Machine-learning estimates, not calculations

formula, space group, system, functional, remark, transition level above valence band (-1/-2) [eV]
α-quartz GeO2, P3121, Mg on Ge's site next to Y on Ge's site, ML-estimated HSE06, shallow levels aren't counted, 3.83